All results below come from a machine-learned surrogate that estimates what the named method would give; none is a calculation or measurement. Some random noise has been added.

The surrogate r²SCAN+rVV10 number for the work of adhesion (energy per area to part the interface into relaxed surfaces, leaving the impurity where the energy is lower) of Mo (110) on Na₂O (111) with 3.8e14 atoms/cm² of Cr where the two meet (remark: this method failed a lab check: a work of adhesion's change between two substrates) is 1.77 J/m².
The surrogate HSE06 hybrid DFT prediction for the incremental interstitial binding energy of one Li atom in an interstitial position held at the dopant-decorated vacancy Al4V in diamond-cubic Ge (Fd-3m) (remark: all defects neutral) is 0.77 eV.
Modelling a substitutional aluminum atom paired with a niobium interstitial defect (Al$_{\mathrm{Ge}}$–Nb$_{\mathrm{i}}$) in Ge with surrogate HSE06 hybrid DFT, one finds that the binding energy (positive = bound) for neutral defects is 1.3 eV.
Within the surrogate r2SCAN meta-GGA approximation, the relaxed work of separation (impurity left on the energetically preferred surface) for rutile-structured GeO₂ (100) coated with Ag (001), with H impurities at 9.2e14 cm⁻² at the boundary (remark: not checked against measurements) takes the value 0.12 J/m².
Within surrogate r2SCAN meta-GGA, the relaxed separation work for the Y (0001)-on-Mo-terminated Mo₂B (001) interface carrying B at a dose of 5.4e14 cm^-2 (remark: not checked against measurements) comes to 3.45 J/m².
For Pd₅B₂ on Si (100) with an interstitial Al atom at the interface (remark: an idealized interface), the solute segregation energy (energy with the dopant at its preferred interface site less that with it in the semiconductor) expected from surrogate r2SCAN meta-GGA is -3.3 eV.
What does surrogate HSE06 hybrid DFT give for the total binding energy of the vacancy-centred BeBi2V cluster in Ge (remark: all defects neutral)? about 4.29 eV.
For an extra Ta atom between lattice sites at an interface site in the Sb/Si (100) stack (remark: an idealized interface), the interface segregation energy (lowest-energy interface site minus semiconductor bulk site) at the surrogate r2SCAN meta-GGA level of theory is about -0.55 eV.
The value we adopt for the surrogate HSE06 hybrid DFT pairing energy for neutral pair from neutral constituents (isolated defects minus complex) of Na on Ge's site next to interstitial Pd in zinc-blende SiGe (F-43m, an ordered alloy) is 2.36 eV.
The surrogate r2SCAN meta-GGA functional places the relaxed work of separation (impurity left on the energetically preferred surface) for a film of Fe (110) on TiN (001) with N at 5.6 atoms per nm² at the interface (remark: not checked against measurements) at about 1.78 J/m².
Question: For interstitial Li next to interstitial Pt in rhombohedral LaAlO3 (R-3c), what is the E_b (positive means attraction) for neutral defects in surrogate HSE06 hybrid DFT? Answer: about 1.15 eV.
Density functional theory with surrogate r2SCAN meta-GGA puts the bulk-to-interface segregation energy for the Al_i defect at the interface between YGe and Ge (100) (remark: an idealized interface) at -1.91 eV.
In the surrogate HSE06 hybrid DFT description of an aluminum vacancy neighboring manganese at the aluminum position in aluminium arsenide, the binding energy (positive if they attract) (between neutral defects) is 0.96 eV.
With surrogate r2SCAN meta-GGA, the relaxed work of separation (impurity left on the energetically preferred surface) for a layer of Tl (0001) on a substrate of Ti-terminated Ti₂AlC (0001) with 0.57 ML of O sandwiched between them (remark: not checked against measurements) is about 0.9 J/m².
The short answer is that the surrogate HSE06 hybrid DFT binding energy (positive if they attract) (between neutral defects) for the Cd–vacancy complex (Cd$_{\mathrm{Al}}$–V$_{\mathrm{La}}$) in rhombohedral perovskite lanthanum aluminate is -0.5 eV.
The surrogate HSE06 hybrid DFT functional places the E<sub>bind</sub> (neutral defects, isolated defects minus complex) for the F–Mo complex (FO–MoAl) in rhombohedral lanthanum aluminate (R-3c) at about 0.34 eV.
